- Si$_x$Sn$_{1-x}$O$_2$ (x = 0.6)/Ge interface: ML-r2SCAN with hybrid band edges (remark: a learned potential made the glass; this method failed a lab check) conduction band discontinuity ΔE$_c$ (positive if higher in the insulator) 1.41 eV
- Y$_{0.6}$Zr$_{0.4}$O$_{1.7}$/GaAs interface: ML-r2SCAN with hybrid band edges (remark: a learned potential made the glass; this method failed a lab check) conduction band discontinuity ΔE$_c$ (positive if higher in the insulator) 1.81 eV
- Si$_x$Hf$_{1-x}$O$_2$ (x = 0.9)/1L MoS$_2$ interface: ML-r2SCAN with hybrid band edges (remark: a learned potential made the glass; this method failed a lab check) conduction band discontinuity ΔE$_c$ (positive if higher in the insulator) 3.13 eV
- Tm$_{0.7}$Mg$_{0.3}$O$_{1.35}$/GaN interface: ML-r2SCAN with hybrid band edges (remark: a learned potential made the glass; this method failed a lab check; 4f levels left out) conduction band discontinuity ΔE$_c$ (positive if higher in the insulator) 1.32 eV